# Neural-network predictions (not calculations)

| Crystal | Space group | Case | Functional | Remark | Result |
|---|---|---|---|---|---|
| Ba<sub>2</sub>Al<sub>2</sub>Te<sub>5</sub> | Pbca | point defect Te<sub>i</sub> | ML-r²SCAN+rVV10 with HSE06 band edges | further charges may be stable | (0/−) CTL above the VBM 1.68 eV |
| Be<sub>2</sub>SiSe<sub>4</sub> | P2<sub>1</sub> | temperature: 300 | ML-r²SCAN+rVV10 | - | mean κ<sub>lat</sub> at 300 K with no phonon–isotope scattering (r2SCAN phonon BTE) 16.5 W/m-K |